Estimated by a model fitted to DFT

| Compound | Symmetry | Case | Method | Result |
|---|---|---|---|---|
| cubic Y2O3 | Ia-3 | Ag on Y's site next to W on Y's site | ML-predicted DFT-HSE06 | pair binding energy (Ag_Y (q = 0) + W_Y (q = +3) -> (Ag_Y-W_Y) (q = +3), positive means attraction) 0.56 eV |
| rutile SnO2 | P42/mnm | Al on Sn's site next to Hf on Sn's site | ML-estimated DFT-HSE06 | pair binding energy (Al_Sn (q = 0) + Hf_Sn (q = 0) -> (Al_Sn-Hf_Sn) (q = 0), positive means attraction) 0.19 eV |
| Ge | - | Ru_Ge-Li_i complex | ML-estimated DFT-HSE06 | pair binding energy (Ru_Ge (q = +1) + Li_i (q = +1) -> (Ru_Ge-Li_i) (q = +2), positive means attraction) -0.06 eV |
| α-Al2O3 | - | C_Al-N_i complex | surrogate DFT-HSE06 | pair binding energy (C_Al (q = -2) + N_i (q = -1) -> (C_Al-N_i) (q = -3), positive means attraction) 2.04 eV |
| β-Si3N4 | - | Ga_Si-O_i complex | ML-DFT-HSE06 | pair binding energy (neutral pair from neutral constituents, positive means attraction) 0.49 eV |
| Si | - | Bi_Si-Cu_i complex | ML-DFT-HSE06 | pair binding energy (neutral pair from neutral constituents, positive means attraction) 0.31 eV |
| h-BN | #194 | Va_B-Cl_i complex | ML-estimated DFT-HSE06 | pair binding energy (Fermi level at the conduction band minimum, positive means attraction) 2.51 eV |
| wurtzite AlN | P63mc | As on N's site next to I on N's site | ML-estimated DFT-HSE06 | pair binding energy (As_N (q = 0) + I_N (q = +2) -> (As_N-I_N) (q = +2), positive means attraction) 0.12 eV |
| alpha-SnO | P4/nmm | Ag on Sn's site next to Zn on Sn's site | surrogate DFT-HSE06 | pair binding energy (Ag_Sn (q = +1) + Zn_Sn (q = 0) -> (Ag_Sn-Zn_Sn) (q = +1), positive means attraction) 0.32 eV |
| monoclinic HfO2 | - | Cu_i-F_i complex | ML-estimated DFT-HSE06 | pair binding energy (Cu_i (q = +2) + F_i (q = 0) -> (Cu_i-F_i) (q = +2), positive means attraction) 0.57 eV |
| tetragonal SrTiO3 | I4/mcm | Si on Sr's site next to interstitial Sr | surrogate DFT-HSE06 | pair binding energy (Si_Sr (q = 0) + Sr_i (q = +2) -> (Si_Sr-Sr_i) (q = +2), positive means attraction) 0.67 eV |
| α-quartz SiO2 | P3221 | Ag on Si's site next to Te on O's site | surrogate DFT-HSE06 | pair binding energy (Ag_Si (q = 0) + Te_O (q = +1) -> (Ag_Si-Te_O) (q = +1), positive means attraction) 6.1 eV |
| zinc-blende InP | F-43m | Mn on In's site next to Zn on In's site | ML-predicted DFT-HSE06 | pair binding energy (neutral pair from neutral constituents, positive means attraction) 0.55 eV |
| 4H-SiC | - | Sc_Si-Be_i complex | ML-DFT-HSE06 | pair binding energy (neutral pair from neutral constituents, positive means attraction) 2.45 eV |
| zinc oxide ZnO | - | S_O-Na_i complex | surrogate DFT-HSE06 | pair binding energy (S_O (q = 0) + Na_i (q = +1) -> (S_O-Na_i) (q = +1), positive means attraction) 0.11 eV |
| cadmium telluride CdTe | - | Br_Te-C_Te complex | estimated DFT-HSE06 | pair binding energy (Br_Te (q = +1) + C_Te (q = -2) -> (Br_Te-C_Te) (q = -1), positive means attraction) 0.63 eV |
| 2H-MoS2 | P63/mmc | vacancy of Mo next to interstitial Li | surrogate DFT-HSE06 | pair binding energy (Va_Mo (q = -2) + Li_i (q = +1) -> (Va_Mo-Li_i) (q = -1), positive means attraction) 1.33 eV |
| beta-Ga2O3 | C2/m | Ba on Ga's site next to Zn on Ga's site | ML-estimated DFT-HSE06 | pair binding energy (neutral pair from neutral constituents, positive means attraction) 0.82 eV |
| indium gallium zinc oxide InGaZnO4 | #10 | Mg_In-P_O complex, an ordered alloy | ML-predicted DFT-HSE06 | pair binding energy (Mg_In (q = -1) + P_O (q = +3) -> (Mg_In-P_O) (q = +2), positive means attraction) 1.71 eV |
| quartz-type GeO2 | - | Ag_Ge-Co_i complex | ML-predicted DFT-HSE06 | pair binding energy (Ag_Ge (q = -3) + Co_i (q = +1) -> (Ag_Ge-Co_i) (q = -2), positive means attraction) 3.22 eV |
| gallium nitride GaN | - | Nb_Ga-Ti_Ga complex | estimated DFT-HSE06 | pair binding energy (neutral pair from neutral constituents, positive means attraction) 0.4 eV |
| HfZrO4 | Pc | B on Hf's site next to Mg on Hf's site, an ordered alloy | ML-predicted DFT-HSE06 | pair binding energy (B_Hf (q = -3) + Mg_Hf (q = -2) -> (B_Hf-Mg_Hf) (q = -5), positive means attraction) -0.46 eV |
| CuAu-type InGaAs2 | - | N_As-Nb_In complex, an ordered alloy | ML-DFT-HSE06 | pair binding energy (Fermi level in the middle of the gap, positive means attraction) 0.3 eV |
| zinc-blende GaAs | F-43m | interstitial Be next to interstitial H | ML-estimated DFT-HSE06 | pair binding energy (neutral pair from neutral constituents, positive means attraction) 2.11 eV |